Surrogate-model predictions

wurtzite aluminum nitride, C-Na pair (C_N–Na_i) by surrogate hybrid DFT (HSE06) → E_bind ((C_N–Na_i)^{+4} formed from C_N^{+3} + Na_i^{+1}, > 0 is attractive) -0.59 eV
β-Ga2O3 (C2/m), P on Ga's site next to Ta on Ga's site by surrogate hybrid DFT (HSE06) → E_bind (Fermi energy at mid-gap, > 0 is attractive) -1.05 eV
low quartz (silica), P-O pair (P_O–O_i) by surrogate hybrid DFT (HSE06) → E_bind ((P_O–O_i)^{+2} formed from P_O^{+1} + O_i^{+1}, > 0 is attractive) 4.76 eV
Si2N2O (Cmc21), S on N's site next to Y on Si's site by ML-hybrid DFT (HSE06) → E_bind ((S_N–Y_Si)^{-2} formed from S_N^{-1} + Y_Si^{-1}, > 0 is attractive) -0.14 eV
wurtzite zinc oxide, Ba-Nb pair (Ba_Zn–Nb_Zn) by ML-predicted hybrid DFT (HSE06) → E_bind (neutral pair from neutral constituents, > 0 is attractive) 0.05 eV
hexagonal lanthanum oxide, Ni-Sr pair (Ni_La–Sr_La) by estimated hybrid DFT (HSE06) → E_bind ((Ni_La–Sr_La)^{-1} formed from Ni_La^{0} + Sr_La^{-1}, > 0 is attractive) 0.14 eV
CuAu-type In0.5Ga0.5As, C-Hf pair (C_In–Hf_Ga), ordered alloy by ML-estimated hybrid DFT (HSE06) → E_bind (neutral pair from neutral constituents, > 0 is attractive) 0.12 eV
wurtzite beryllium oxide (P63mc), S-Se pair (S_O–Se_O) by surrogate hybrid DFT (HSE06) → E_bind (Fermi energy at mid-gap, > 0 is attractive) 0.22 eV
monoclinic HfO2 (P21/c), Br on O's site next to F on O's site by surrogate hybrid DFT (HSE06) → E_bind (Fermi energy at mid-gap, > 0 is attractive) 0.02 eV
rutile titanium dioxide (P42/mnm), La-Be pair (La_Ti–Be_i) by surrogate hybrid DFT (HSE06) → E_bind ((La_Ti–Be_i)^{+1} formed from La_Ti^{-1} + Be_i^{+2}, > 0 is attractive) 0.12 eV
zinc-blende indium phosphide (F-43m), As-Nb pair (As_In–Nb_In) by ML-predicted hybrid DFT (HSE06) → E_bind ((As_In–Nb_In)^{+2} formed from As_In^{+1} + Nb_In^{+1}, > 0 is attractive) 0.26 eV
monoclinic zirconia (P21/c), Si-vacancy pair (Si_O–V_O) by ML-predicted hybrid DFT (HSE06) → E_bind ((Si_O–V_O)^{-1} formed from Si_O^{-2} + V_O^{+1}, > 0 is attractive) 1.37 eV
h-BN (P63/mmc), S on N's site next to interstitial F by ML-predicted hybrid DFT (HSE06) → E_bind (neutral pair from neutral constituents, > 0 is attractive) 5.77 eV
4H-silicon carbide, B-Ni pair (B_C–Ni_i) by surrogate hybrid DFT (HSE06) → E_bind ((B_C–Ni_i)^{0} formed from B_C^{-1} + Ni_i^{+1}, > 0 is attractive) 1.26 eV
α-Al2O3 (R-3c), Zr on Al's site next to interstitial N by ML-predicted hybrid DFT (HSE06) → E_bind (Fermi energy at mid-gap, > 0 is attractive) 1.54 eV
rutile germanium dioxide, N-P pair (N_O–P_O) by ML-predicted hybrid DFT (HSE06) → E_bind ((N_O–P_O)^{-2} formed from N_O^{-1} + P_O^{-1}, > 0 is attractive) -0.26 eV
cubic Y2O3 (Ia-3), Ta on Y's site next to Zn on Y's site by ML-predicted hybrid DFT (HSE06) → E_bind (neutral pair from neutral constituents, > 0 is attractive) 4.43 eV
zinc-blende Si0.5Ge0.5, vacancy-Na pair (V_Si–Na_i), ordered alloy by ML-estimated hybrid DFT (HSE06) → E_bind (neutral pair from neutral constituents, > 0 is attractive) 1.49 eV
diamond cubic silicon (Fd-3m), complex formed by substitutional Sb and vanadium at an interstitial site by ML-estimated hybrid DFT (HSE06) → E_bind ((Sb_Si–vanadium_i)^{0} formed from Sb_Si^{+1} + vanadium_i^{0} + e⁻, > 0 is attractive) 0.34 eV
bixbyite indium oxide, Cu-Na pair (Cu_i–Na_i) by ML-predicted hybrid DFT (HSE06) → E_bind ((Cu_i–Na_i)^{+2} formed from Cu_i^{+1} + Na_i^{+1}, > 0 is attractive) -0.12 eV
2H-molybdenum disulfide (P63/mmc), Se-Cr pair (Se_S–Cr_i) by ML-hybrid DFT (HSE06) → E_bind ((Se_S–Cr_i)^{+1} formed from Se_S^{0} + Cr_i^{+1}, > 0 is attractive) -0.02 eV
2H-WS2 (P63/mmc), C on S's site next to Se on S's site by estimated hybrid DFT (HSE06) → E_bind ((C_S–Se_S)^{0} formed from C_S^{0} + Se_S^{0}, > 0 is attractive) 0.07 eV
zinc-blende ZnSe (F-43m), C-Si pair (C_Zn–Si_Zn) by ML-predicted hybrid DFT (HSE06) → E_bind (neutral pair from neutral constituents, > 0 is attractive) 1.56 eV
cubic BAs (F-43m), Al on B's site next to Sn on B's site by ML-hybrid DFT (HSE06) → E_bind ((Al_B–Sn_B)^{+1} formed from Al_B^{0} + Sn_B^{+1}, > 0 is attractive) -0.13 eV
2H-WSe2 (P63/mmc), Ag on W's site next to interstitial O by surrogate hybrid DFT (HSE06) → E_bind ((Ag_W–O_i)^{+1} formed from Ag_W^{+1} + O_i^{0}, > 0 is attractive) 0.4 eV
zinc-blende cadmium telluride, F-Cd pair (F_Te–Cd_i) by surrogate hybrid DFT (HSE06) → E_bind ((F_Te–Cd_i)^{+3} formed from F_Te^{+1} + Cd_i^{+2}, > 0 is attractive) -0.21 eV
wurtzite GaN (P63mc), La on Ga's site next to interstitial Fe by ML-predicted hybrid DFT (HSE06) → E_bind ((La_Ga–Fe_i)^{+1} formed from La_Ga^{0} + Fe_i^{+1}, > 0 is attractive) 0.21 eV
beta-silicon nitride, complex formed by substitutional In on the Si site and vanadium at an interstitial site by ML-estimated hybrid DFT (HSE06) → E_bind (neutral pair from neutral constituents, > 0 is attractive) 4.2 eV
zinc-blende gallium arsenide (F-43m), B-F pair (B_Ga–F_As) by ML-estimated hybrid DFT (HSE06) → E_bind ((B_Ga–F_As)^{0} formed from B_Ga^{0} + F_As^{0}, > 0 is attractive) 0.47 eV
ordered Hf0.5Zr0.5O2 (Pc), N-W pair (N_O–W_Zr), ordered alloy by ML-predicted hybrid DFT (HSE06) → E_bind ((N_O–W_Zr)^{-1} formed from N_O^{-1} + W_Zr^{0}, > 0 is attractive) 0.21 eV
C (Fd-3m), Pd on C's site next to S on C's site by ML-estimated hybrid DFT (HSE06) → E_bind (neutral pair from neutral constituents, > 0 is attractive) 5.07 eV
InGaZnO4 (P2/m), Ca on Ga's site next to K on In's site, an ordered alloy by estimated hybrid DFT (HSE06) → E_bind (neutral pair from neutral constituents, > 0 is attractive) 0.59 eV